Machine-learning estimates, not calculations

* Cmcm Pd3S(111) on Im-3m Na(100): ML-estimated r2SCAN+rVV10 work of separation 1.56 J/m²
* NbP(001) (I4_1md) on top of V5Si3(100) (I4/mcm): ML-estimated r2SCAN+rVV10 work of separation 5.85 J/m²
* SrNbO3(100) (Pnma) on top of YB2(11-20) (P6/mmm): ML-estimated r2SCAN+rVV10 work of separation 2.96 J/m²
* BaSe(100) (Fm-3m) on top of LaN(100) (Fm-3m): ML-estimated r2SCAN+rVV10 work of separation 0.52 J/m²